Please note that all values here are machine-learned estimates of the indicated method's results, not actual calculations or measurements. Some random noise has been added.

Note that the estimated HSE06 interstitial detachment energy (cost of moving the added interstitial far from the cluster, all species neutral) for an extra C atom between lattice sites bound to a dopant-vacancy complex of composition S4V in silicon is 0.2 eV.
The estimated HSE06 number for the interstitial-to-cluster binding energy of a vacancy with three As on neighbouring lattice sites in Si after capturing the Nb_i defect (remark: all defects neutral) is 2.2 eV.
Estimated HSE06 | an extra Ag atom between lattice sites paired with an interstitial Mn atom at nearest-neighbour distance in Si (Fd-3m) | pair stabilization energy (energy saved by combining two neutral defects into a neutral complex) | 0.54 eV
Estimated HSE06 predicts the interstitial-to-cluster binding energy for a cluster of two C substituted next to a vacancy in germanium with an extra W atom between lattice sites attached (remark: all defects neutral) to be 5.14 eV.
Here the neutral-pair binding energy (positive when the pair is more stable than its separate neutral parts) for Ru substituting for Ge in the first coordination shell of a single Br atom replacing Ge in SiGe, ordered as zinc blende (the real alloy is random) is given by estimated HSE06 as 1.8 eV.
We consider one vanadium atom in an interstitial position trapped by a monovacancy with one As substituted in its first shell in germanium, for which the estimated HSE06 trapping energy (energy released when the neutral cluster binds one more neutral interstitial) is about 3.8 eV.
Estimated HSE06 pair binding strength (energy by which the neutral pair lies below its separate neutral constituents) for the first-neighbour pair formed by one Nb atom in place of a host Ge atom and Bi on the Ge sublattice in germanium: 1.13 eV.
Estimated HSE06 | Si (Fd-3m) containing the Al_i defect attached to the vacancy-dopant cluster In3V | incremental binding energy (separate cluster and interstitial minus the combined complex, all neutral) | about 2.1 eV
